Formula & Method & Remark & Result \\
\hline
Ga$_{0.125}$Al$_{0.875}$As–Ga$_{0.1875}$Al$_{0.8125}$As heterointerface, (001) orientation, at the in-plane lattice constant of GaAs$_{0.75}$P$_{0.25}$ & ML-HSE06 + SOC & this method failed a lab check & valence-band edge of Al$_{0.875}$Ga$_{0.125}$As above that of Al$_{0.8125}$Ga$_{0.1875}$As -0.03 eV \\
MgS$_{0.4375}$Se$_{0.5}$Te$_{0.0625}$–Zn$_{0.0625}$Cd$_{0.5}$Mg$_{0.4375}$S$_{0.625}$Se$_{0.375}$ heterointerface, (110) orientation, at the in-plane lattice constant of Ge & ML-HSE06 + SOC & this method failed a lab check & valence-band edge of MgS$_{0.4375}$Se$_{0.5}$Te$_{0.0625}$ above that of Zn$_{0.0625}$Cd$_{0.5}$Mg$_{0.4375}$S$_{0.625}$Se$_{0.375}$ 0.05 eV \\
MgS–InAs heterointerface, (110) orientation, at the in-plane lattice constant of GaAs & ML-HSE06 + SOC & this method failed a lab check & valence-band edge of MgS above that of InAs -2.49 eV \\
In0.1875Ga0.8125As/AlAs0.6875P0.3125 on GaAs0.5625P0.4375(001) & ML-HSE06 + SOC & this method failed a lab check & valence-band edge of In$_{0.1875}$Ga$_{0.8125}$As above that of AlAs$_{0.6875}$P$_{0.3125}$ 0.86 eV \\
In$_{0.6875}$Ga$_{0.3125}$As$_{0.625}$P$_{0.375}$–InP heterointerface, (001) orientation, at the in-plane lattice constant of InAs & ML-HSE06 + SOC & this method failed a lab check & valence-band edge of In$_{0.6875}$Ga$_{0.3125}$As$_{0.625}$P$_{0.375}$ above that of InP 0.28 eV \\
GaSb–In$_{0.1875}$Al$_{0.8125}$As$_{0.3125}$Sb$_{0.6875}$ heterointerface, (001) orientation, at the in-plane lattice constant of InP & ML-HSE06 + SOC & this method failed a lab check & valence-band edge of GaSb above that of In$_{0.1875}$Al$_{0.8125}$As$_{0.3125}$Sb$_{0.6875}$ 0.57 eV \\
Cd$_{0.375}$Zn$_{0.625}$Se–In$_{0.875}$Ga$_{0.125}$As$_{0.5}$P$_{0.5}$ heterointerface, (001) orientation, at the in-plane lattice constant of Zn$_{0.625}$Cd$_{0.375}$Se & ML-HSE06 + SOC & this method failed a lab check & valence-band edge of Zn$_{0.625}$Cd$_{0.375}$Se above that of In$_{0.875}$Ga$_{0.125}$As$_{0.5}$P$_{0.5}$ -0.70 eV \\
MgSe$_{0.75}$S$_{0.25}$–InP$_{0.0625}$As$_{0.9375}$ heterointerface, (001) orientation, at the in-plane lattice constant of InP & ML-HSE06 + SOC & this method failed a lab check & valence-band edge of MgS$_{0.25}$Se$_{0.75}$ above that of InAs$_{0.9375}$P$_{0.0625}$ -1.95 eV \\
Zn$_{0.3125}$Hg$_{0.6875}$Te–CdTe heterointerface, (110) orientation, at the in-plane lattice constant of CdTe & ML-HSE06 + SOC & this method failed a lab check & valence-band edge of Hg$_{0.6875}$Zn$_{0.3125}$Te above that of CdTe 0.38 eV \\
Cd$_{0.75}$Hg$_{0.25}$S–Cd$_{0.5}$Mg$_{0.5}$Se$_{0.6875}$Te$_{0.3125}$ heterointerface, (110) orientation, at the in-plane lattice constant of InP & ML-HSE06 + SOC & this method failed a lab check & valence-band edge of Hg$_{0.25}$Cd$_{0.75}$S above that of Cd$_{0.5}$Mg$_{0.5}$Se$_{0.6875}$Te$_{0.3125}$ -0.68 eV \\
MgS–InP heterointerface, (110) orientation, at the in-plane lattice constant of GaAs & ML-HSE06 + SOC & this method failed a lab check & valence-band edge of MgS above that of InP -2.33 eV \\
MgS0.3125Se0.6875/In0.25Al0.75P0.625Sb0.375 on InP(001) & ML-HSE06 + SOC & this method failed a lab check & valence-band edge of MgS$_{0.3125}$Se$_{0.6875}$ above that of In$_{0.25}$Al$_{0.75}$P$_{0.625}$Sb$_{0.375}$ -1.99 eV \\
In$_{0.6875}$Ga$_{0.3125}$As$_{0.75}$P$_{0.25}$–Ga$_{0.875}$Al$_{0.125}$Sb heterointerface, (001) orientation, at the in-plane lattice constant of InP & ML-HSE06 + SOC & this method failed a lab check & valence-band edge of In$_{0.6875}$Ga$_{0.3125}$As$_{0.75}$P$_{0.25}$ above that of Al$_{0.125}$Ga$_{0.875}$Sb -0.86 eV \\
GaAs0.0625Sb0.9375/ZnSe0.4375Te0.5625 on GaP(001) & ML-HSE06 + SOC & this method failed a lab check & valence-band edge of GaAs$_{0.0625}$Sb$_{0.9375}$ above that of ZnSe$_{0.4375}$Te$_{0.5625}$ 1.23 eV \\
In$_{0.75}$Al$_{0.25}$As$_{0.625}$P$_{0.375}$–In$_{0.1875}$Al$_{0.5625}$Ga$_{0.25}$As$_{0.4375}$Sb$_{0.5625}$ heterointerface, (110) orientation, at the in-plane lattice constant of InP & ML-HSE06 + SOC & this method failed a lab check & valence-band edge of In$_{0.75}$Al$_{0.25}$As$_{0.625}$P$_{0.375}$ above that of In$_{0.1875}$Al$_{0.5625}$Ga$_{0.25}$As$_{0.4375}$Sb$_{0.5625}$ -0.57 eV \\
Ga$_{0.5}$In$_{0.5}$As–Al$_{0.1875}$In$_{0.8125}$P heterointerface, (001) orientation, at the in-plane lattice constant of InP & ML-HSE06 + SOC & this method failed a lab check & valence-band edge of In$_{0.5}$Ga$_{0.5}$As above that of In$_{0.8125}$Al$_{0.1875}$P 0.48 eV \\
Ga$_{0.8125}$In$_{0.1875}$Sb–AlSb$_{0.3125}$As$_{0.6875}$ heterointerface, (001) orientation, at the in-plane lattice constant of Zn$_{0.125}$Cd$_{0.875}$Se & ML-HSE06 + SOC & this method failed a lab check & valence-band edge of In$_{0.1875}$Ga$_{0.8125}$Sb above that of AlAs$_{0.6875}$Sb$_{0.3125}$ 0.85 eV \\
In$_{0.9375}$Ga$_{0.0625}$As$_{0.8125}$Sb$_{0.1875}$–InP$_{0.6875}$As$_{0.3125}$ heterointerface, (110) orientation, at the in-plane lattice constant of InAs & ML-HSE06 + SOC & this method failed a lab check & valence-band edge of In$_{0.9375}$Ga$_{0.0625}$As$_{0.8125}$Sb$_{0.1875}$ above that of InAs$_{0.3125}$P$_{0.6875}$ 0.40 eV \\
Ge$_{0.8125}$Si$_{0.1875}$–Ge$_{0.21875}$Si$_{0.78125}$ heterointerface, (110) orientation, at the in-plane lattice constant of Si$_{0.25}$Ge$_{0.75}$ & ML-HSE06 + SOC & this method failed a lab check & valence-band edge of Si$_{0.1875}$Ge$_{0.8125}$ above that of Si$_{0.78125}$Ge$_{0.21875}$ 0.38 eV \\
AlSb$_{0.9375}$As$_{0.0625}$–Al$_{0.75}$In$_{0.25}$Sb heterointerface, (110) orientation, at the in-plane lattice constant of InAs & ML-HSE06 + SOC & this method failed a lab check & valence-band edge of AlAs$_{0.0625}$Sb$_{0.9375}$ above that of In$_{0.25}$Al$_{0.75}$Sb -0.25 eV \\
GaSb$_{0.6875}$As$_{0.3125}$–Al$_{0.875}$In$_{0.125}$As heterointerface, (001) orientation, at the in-plane lattice constant of In$_{0.6875}$Ga$_{0.3125}$As & ML-HSE06 + SOC & this method failed a lab check & valence-band edge of GaAs$_{0.3125}$Sb$_{0.6875}$ above that of In$_{0.125}$Al$_{0.875}$As 0.83 eV \\
Al$_{0.625}$Ga$_{0.375}$As$_{0.25}$Sb$_{0.75}$–GaSb$_{0.8125}$P$_{0.1875}$ heterointerface, (001) orientation, at the in-plane lattice constant of InP & ML-HSE06 + SOC & this method failed a lab check & valence-band edge of Al$_{0.625}$Ga$_{0.375}$As$_{0.25}$Sb$_{0.75}$ above that of GaP$_{0.1875}$Sb$_{0.8125}$ -0.25 eV \\
Al$_{0.125}$In$_{0.875}$As–GaSb$_{0.8125}$P$_{0.1875}$ heterointerface, (001) orientation, at the in-plane lattice constant of ZnTe & ML-HSE06 + SOC & this method failed a lab check & valence-band edge of In$_{0.875}$Al$_{0.125}$As above that of GaP$_{0.1875}$Sb$_{0.8125}$ -0.57 eV \\
Ga$_{0.9375}$Al$_{0.0625}$P–Al$_{0.375}$Ga$_{0.625}$As$_{0.0625}$P$_{0.9375}$ heterointerface, (001) orientation, at the in-plane lattice constant of GaSb & ML-HSE06 + SOC & this method failed a lab check & valence-band edge of Al$_{0.0625}$Ga$_{0.9375}$P above that of Al$_{0.375}$Ga$_{0.625}$As$_{0.0625}$P$_{0.9375}$ 0.15 eV \\
In$_{0.9375}$Al$_{0.0625}$As$_{0.9375}$Sb$_{0.0625}$–Al$_{0.9375}$In$_{0.0625}$As heterointerface, (001) orientation, at the in-plane lattice constant of GaSb & ML-HSE06 + SOC & this method failed a lab check & valence-band edge of In$_{0.9375}$Al$_{0.0625}$As$_{0.9375}$Sb$_{0.0625}$ above that of In$_{0.0625}$Al$_{0.9375}$As 0.19 eV \\
InAs0.625P0.375/In0.3125Al0.6875As on InP(001) & ML-HSE06 + SOC & this method failed a lab check & valence-band edge of InAs$_{0.625}$P$_{0.375}$ above that of In$_{0.3125}$Al$_{0.6875}$As 0.23 eV \\
CdS–In$_{0.125}$Al$_{0.875}$As$_{0.125}$Sb$_{0.875}$ heterointerface, (001) orientation, at the in-plane lattice constant of Al$_{0.5}$Ga$_{0.5}$Sb & ML-HSE06 + SOC & this method failed a lab check & valence-band edge of CdS above that of In$_{0.125}$Al$_{0.875}$As$_{0.125}$Sb$_{0.875}$ -1.45 eV \\
InP$_{0.5}$As$_{0.5}$–Al$_{0.75}$Ga$_{0.25}$As$_{0.5}$Sb$_{0.5}$ heterointerface, (110) orientation, at the in-plane lattice constant of InAs$_{0.0625}$P$_{0.9375}$ & ML-HSE06 + SOC & this method failed a lab check & valence-band edge of InAs$_{0.5}$P$_{0.5}$ above that of Al$_{0.75}$Ga$_{0.25}$As$_{0.5}$Sb$_{0.5}$ -0.18 eV \\
In0.625Ga0.375As/In0.6875Al0.3125As on In0.625Al0.375As(001) & ML-HSE06 + SOC & this method failed a lab check & valence-band edge of In$_{0.625}$Ga$_{0.375}$As above that of In$_{0.6875}$Al$_{0.3125}$As 0.15 eV \\
CdSe/Zn0.375Cd0.625Se on ZnS(001) & ML-HSE06 + SOC & this method failed a lab check & valence-band edge of CdSe above that of Zn$_{0.375}$Cd$_{0.625}$Se 0.06 eV \\
InAs/InAs0.375P0.625 on InP(110) & ML-HSE06 + SOC & this method failed a lab check & valence-band edge of InAs above that of InAs$_{0.375}$P$_{0.625}$ 0.37 eV \\
Ge/In0.5625Al0.4375As on GaP(001) & ML-HSE06 + SOC & this method failed a lab check & valence-band edge of Ge above that of In$_{0.5625}$Al$_{0.4375}$As 0.67 eV \\